Machine-learning estimates for possibly hypothetical materials (not calculations):

compound & space group & theory & remark & predicted VBM–CBM gap [eV] \\
\hline
In1 P1 S3 Se1 & Cm & ML-DFT-HSE06 & - & 2.6 \\
H4 Li1 Pd3 & Pnma & ML-DFT-HSE06 & - & 0.0 \\
Cl2 La2 Pb1 & P-3m1 & ML-DFT-HSE06 & - & 0.4 \\
Sm(HSeS3)(SeS3)·2H2O & P2_12_12_1 & ML-DFT-HSE06 & 4f levels left out & 3.2 \\
Ba7 Cl2 Fe2 O13 V2 & P-1 & ML-GW (G₀W₀@r2SCAN) & - & 1.9 \\
Bi2Zr4O11 & C2/m & ML-DFT-HSE06 & - & 4.0 \\
Br4 Ca1 Sr1 & P2/m & ML-DFT-HSE06 & - & 5.6 \\
Ba2 O4 Si1 & I4/mmm & ML-DFT-HSE06 & - & 4.6 \\